Surrogate-model predictions

* sinoite (Si2N2O), F_O-Lu_Si complex: surrogate HSE06 binding energy associated with F_O(+1) + Lu_Si(-1) → F_O–Lu_Si(0) 2.03 eV